Surrogate-model predictions

cubic TmAu(111) on fluorite-type NiSi2(111) | ML-r2SCAN+rVV10 | work of separation 2.7 J/m²
P-62m TaN(11-20) on P63/mmc Hf3Al3C5(0001) | ML-r2SCAN+rVV10 | work of separation 3.5 J/m²
CsCl-type ThTe(111) on hexagonal LaCu2(0001) | ML-r2SCAN+rVV10 | work of separation 2.3 J/m²
cubic CoGa(110) on antifluorite K2Te(110) | ML-r2SCAN+rVV10 (remark: this method failed a lab check: work of separation) | work of separation 0.7 J/m²
cubic Fe4N(111) on fcc Rh(111) | ML-r2SCAN+rVV10 | work of separation 5.8 J/m²
Pm-3m LaPd3(100) on Im-3m Cr(110) | ML-r2SCAN+rVV10 | work of separation 3.9 J/m²
orthorhombic YGe3(001) on fcc Al(100) | ML-r2SCAN+rVV10 | work of separation 1.6 J/m²
cubic Cs2SnCl6(111) on cubic MgS(100) | ML-r2SCAN+rVV10 | work of separation 0.2 J/m²
cubic LaRu2(100) on C15 YRh2(100) | ML-r2SCAN+rVV10 | work of separation 4.1 J/m²
B2 ErMg(110) on orthorhombic CoB(001) | ML-r2SCAN+rVV10 | work of separation 3.8 J/m²
tetragonal HfH2(112) on cubic InAs(110) | ML-r2SCAN+rVV10 (remark: this method failed a lab check: work of separation) | work of separation 1.2 J/m²
Pm-3m NbRh3(110) on R32 Ni3S2(10-11) | ML-r2SCAN+rVV10 | work of separation 2.9 J/m²
β′-NbRu(111) on fcc Au(100) | ML-r2SCAN+rVV10 | work of separation 3.5 J/m²
cubic Dy2O3(110) on cubic Cu3NbS4(110) | ML-r2SCAN+rVV10 | work of separation 1 J/m²
P-3m1 Sc2C(0001) on Fm-3m Na2O(111) | ML-r2SCAN+rVV10 (remark: this method failed a lab check: work of separation) | work of separation 0.5 J/m²
Ir(001)/LaInO3(100) | ML-r2SCAN+rVV10 (remark: this method failed a lab check: a work of adhesion's change between two substrates) | work of separation 2.4 J/m²
hexagonal LiPd(10-11) on fcc Th(111) | ML-r2SCAN+rVV10 | work of separation 2.4 J/m²
CsCl-type NdHg(111) on monoclinic Nb2O5(100) | ML-r2SCAN+rVV10 (remark: this method failed a lab check: work of separation) | work of separation 1.9 J/m²
cubic Nb3Pt(111) on fcc Al(111) | ML-r2SCAN+rVV10 | work of separation 4 J/m²
Re(0001)/B2O3(01−11) | ML-r2SCAN+rVV10 (remark: this method failed a lab check: a work of adhesion's change between two substrates) | work of separation 0.6 J/m²
rhombohedral Sb(0001) on tetragonal Cu2HgGeS4(110) | ML-r2SCAN+rVV10 (remark: this method failed a lab check: work of separation) | work of separation 0.4 J/m²
I4/mmm In(101) on P-3m1 SrMg2As2(10-11) | ML-r2SCAN+rVV10 (remark: this method failed a lab check: work of separation) | work of separation 0.7 J/m²
CuAu(101) on MgB-ended MgB2(10−14) (aluminium diboride structure) | ML-r2SCAN+rVV10 (remark: this method has passed no lab check, and failed one on pairs that react) | work of separation 2.4 J/m²
Re(0001)/Si-terminated CoSi(111) | ML-r2SCAN+rVV10 (remark: this method has passed no lab check, and failed one on pairs that react) | work of separation 4.3 J/m²